1. ordered Hf0.75Ti0.25TaN3 (P-1): ML-DFT-HSE06 ε_∞ 10.0
2. Sn5Ti4Se18 (P321): ML-DFT-r2SCAN predicted band gap 0.34 eV
3. CoLi4SiO6 (P-1), neutral vacancy on the Li sublattice, Li-rich limit: ML-DFT-r2SCAN E_form 4.68 eV
4. ScNiSi on AlGaN2(10-10): ML-DFT-r2SCAN interfacial energy γ 0.83 J/m2
5. K2LaUS4 (P2/m), neutral K vacancy, K-rich: ML-r2SCAN+rVV10 E_form 1.93 eV
6. Fm-3m Au(110) on P21/m ZrS3(001): ML-r2SCAN+rVV10 (remark: this method failed a lab check) interface separation energy 0.73 J/m2
7. Ag6Co40Fe4B15 (P4/nmm): ML-DFT-r2SCAN α_V/3 at 300 K 11.2 ppm/K
8. SnCaGeO5 (001) (C2/c): ML-DFT-r2SCAN γ_surf 1.33 J/m2
9. PdZnF6 (R-3), W replacing Pd, in the growth environment that most promotes this defect: ML-r2SCAN with HSE06 band edges (remark: further charges may be stable) defect formation enthalpy with the Fermi energy at midgap 0.92 eV
10. Rb2Cr2CoNiF12 (P-1): ML-r2SCAN+U conduction-band effective mass 12.2 m_0
11. GaRh4 (P2_13), single Ga ↔ Rh site swap, charge: 0: ML-DFT-r2SCAN E_f (close antisite pair) 0.89 eV
12. film of Ce (111) on LiYF4 (101): ML-r2SCAN+rVV10 with HSE06 band edges Φ_Bn 2.65 eV